Estimates for ideal, clean interfaces

formula	theory	remark	work of separation W_sep [J/m²]
Mn₂Au(103) [I4/mmm] grown on CaCd₂P₂(101̄1) [P3̄m1]	surrogate r²SCAN+rVV10	this method failed a lab check: work of separation	1.38
ThRh₃(111) [Pm3̄m] grown on Be(0001) [P6₃/mmc]	surrogate r²SCAN+rVV10	-	4.09
TeO₂(110) [P4₁2₁2] grown on PbI₂(0001) [P6₃mc] [4H polytype]	surrogate r²SCAN+rVV10	-	0.2
WN(0001) [P6̄m2] grown on Mg₂NF(100) [I4₁/amd]	surrogate r²SCAN+rVV10	this method failed a lab check: work of separation	2.38